At the ML-DFT-r2SCAN level, ScY5La6 (101) [P4mm, tetragonal] shows a work function Φ of 3.07 eV.